Estimates for ideal, clean interfaces

We ran surrogate r²SCAN+rVV10 on LaSn3(111) (Pm-3m) deposited on LaGa2(0001) (P6/mmm) and found that its work of separation is 2.01 J m-2.
We ran surrogate r²SCAN+rVV10 on F-43m ScNiSb(100) on F-43m GaN(100) and found that its work of separation is 3.43 J m-2.
We ran surrogate r²SCAN+rVV10 on Pm-3m RuAl(111) on Fd-3m Bi2Ru2O7(111) and found that its work of separation is 2.93 J m-2.
When Bi2Ru2O7(100) (Fd-3m) deposited on NbSb2(20-1) (C2/m) is calculated with surrogate r²SCAN+rVV10, the work of separation is 1.32 J m-2.
We ran surrogate r²SCAN+rVV10 on Zr2Ni(211) (I4/mcm) deposited on Ti2GaN(0001) (P63/mmc) and found that its work of separation is 4.09 J m-2.
We ran surrogate r²SCAN+rVV10 on PdAs2(100) (Pa-3) deposited on Ca4As2O(101) (I4/mmm) (remark: this method failed a lab check: work of separation) and found that its work of separation is 1.22 J m-2.
When C2/m Ga4GeO8(001) on C2/m Gd3BiO3(100) is calculated with surrogate r²SCAN+rVV10, the work of separation is 1.37 J m-2.
When Pm-3m ZrRu(100) on Pmn21 AgCd2GaS4(010) is calculated with surrogate r²SCAN+rVV10 (remark: this method failed a lab check: work of separation), the work of separation is 2.21 J m-2.
We ran surrogate r²SCAN+rVV10 on V(110) (Im-3m) deposited on Si(111) (Fd-3m) (remark: this method failed a lab check: work of separation) and found that its work of separation is 3.98 J m-2.
When Au(100) (Fm-3m) deposited on ThRh3(110) (Pm-3m) is calculated with surrogate r²SCAN+rVV10, the work of separation is 3.33 J m-2.
When LaB6(111) (Pm-3m) deposited on YGe3(001) (Cmcm) is calculated with surrogate r²SCAN+rVV10, the work of separation is 1.43 J m-2.
We ran surrogate r²SCAN+rVV10 on P63/mcm Hf5Ge3(10-10) on Im-3m Nb(110) and found that its work of separation is 4.47 J m-2.
When Co2FeAl(110) (Fm-3m) deposited on Pt2B(0001) (P63/mmc) is calculated with surrogate r²SCAN+rVV10, the work of separation is 4.06 J m-2.
When TaIr3(100) (Pm-3m) deposited on Cr5B3(101) (I4/mcm) is calculated with surrogate r²SCAN+rVV10, the work of separation is 5.88 J m-2.
We ran surrogate r²SCAN+rVV10 on Ho(0001) (P63/mmc) deposited on V3Ge(110) (Pm-3n) and found that its work of separation is 3.56 J m-2.
We ran surrogate r²SCAN+rVV10 on the HfSiO4(100) (zircon structure)/CuAu(101) interface (remark: this method failed a lab check: a work of adhesion's change between two substrates) and found that its work of separation is 0.73 J m-2.
When Pt5Se4(001) (P21/c) deposited on Ag2O(110) (Pn-3m) is calculated with surrogate r²SCAN+rVV10 (remark: this method failed a lab check: work of separation), the work of separation is 1.4 J m-2.
We ran surrogate r²SCAN+rVV10 on Pnma Ru2Si(010) on Fm-3m BaF2(110) (remark: this method failed a lab check: work of separation) and found that its work of separation is 0.6 J m-2.
When TiRu(100) (Pm-3m) deposited on Au(100) (Fm-3m) is calculated with surrogate r²SCAN+rVV10, the work of separation is 4.1 J m-2.
We ran surrogate r²SCAN+rVV10 on Ca2AsI(0001) (R-3m) deposited on Cu3PSe4(010) (Pmn21) and found that its work of separation is 0.23 J m-2.
We ran surrogate r²SCAN+rVV10 on Im-3m Ir3Ge7(110) on P63/mmc Cd(10-11) and found that its work of separation is 1.88 J m-2.
When Au(111) (Fm-3m) deposited on KDyS2(0001) (R-3m) is calculated with surrogate r²SCAN+rVV10 (remark: this method failed a lab check: work of separation), the work of separation is 0.39 J m-2.
When Pt2Ge3(100) (Pnma) deposited on MgB2(0001) (P6/mmm) is calculated with surrogate r²SCAN+rVV10, the work of separation is 2.94 J m-2.
When FePd(101) (P4/mmm) deposited on CdTe(111)B (F-43m) is calculated with surrogate r²SCAN+rVV10 (remark: this method failed a lab check: work of separation), the work of separation is 1.51 J m-2.
When the SnO(001) (litharge structure)/Au(111) interface is calculated with surrogate r²SCAN+rVV10 (remark: this method failed a lab check: a work of adhesion's change between two substrates), the work of separation is 1.07 J m-2.
When P42/mnm IrO2(100) on P4/nmm PbClF(001) is calculated with surrogate r²SCAN+rVV10 (remark: this method failed a lab check: work of separation), the work of separation is 0.66 J m-2.
We ran surrogate r²SCAN+rVV10 on the TaN-terminated Ta2N(−12−11) (ε-Fe2N structure)/Ce(111) interface (remark: this method has passed no lab check, and failed one on pairs that react) and found that its work of separation is 3.11 J m-2.
When Nb4N5(100) (I4/m) deposited on NdZn(110) (Pm-3m) is calculated with surrogate r²SCAN+rVV10, the work of separation is 2.39 J m-2.
When Au(100) (Fm-3m) deposited on Hf(0001) (P63/mmc) is calculated with surrogate r²SCAN+rVV10, the work of separation is 4.4 J m-2.
We ran surrogate r²SCAN+rVV10 on MoSi2(101) (I4/mmm) deposited on AgScO2(0001) (R-3m) (remark: this method failed a lab check: work of separation) and found that its work of separation is 2.11 J m-2.
We ran surrogate r²SCAN+rVV10 on Hf(0001) (P63/mmc) deposited on TiSb2(110) (I4/mcm) and found that its work of separation is 3.4 J m-2.
When P42/mnm GeO2(110) on I-42d ZnGeAs2(110) is calculated with surrogate r²SCAN+rVV10, the work of separation is 0.46 J m-2.